Formula & Symmetry & Theory & Density of states at the Fermi energy [per eV per atom] \\
\hline
ScNi$_{2}$Ga$_{2}$ & P4/nmm, #129 & ML-r2SCAN & 0.59 \\
Sc2GeTe & R-3m & ML-r2SCAN & 0.14 \\
TaNi$_{2}$Mn & P4/mmm, #123 & ML-r2SCAN & 0.40 \\
Ac$_{3}$Au$_{2}$Ag$_{3}$ & Cmcm, #63 & ML-r2SCAN & 0.6 \\
Ni$_{3}$Cu$_{4}$Au$_{2}$ & C2/m, #12 & ML-r2SCAN & 0.56 \\
Ba$_{2}$La$_{5}$Ag$_{2}$Ge$_{4}$Pd$_{3}$Au$_{4}$ & P-4m2, #115 & ML-r2SCAN & 0.43 \\
Hf5Co4 & C2/m & ML-revTPSS & 0.8 \\
Ta2Si2Sb5 & P63/mmc & ML-r2SCAN & 0.37 \\
Ag2PtZn3 & P1 & ML-r2SCAN & 0.27 \\
Al$_{3}$Ti$_{2}$ & P3, #143 & ML-r2SCAN & 0.56 \\
Pd8NiMg3 & P-1 & ML-r2SCAN & 0.47 \\
TiGe$_{3}$ & Pmma, #51 & ML-r2SCAN & 0.30 \\